Surrogate-model predictions

θ-Al2O3, interstitial Y diffusion, q=+3 | ML-predicted r2SCAN meta-GGA | migration barrier 1.44 eV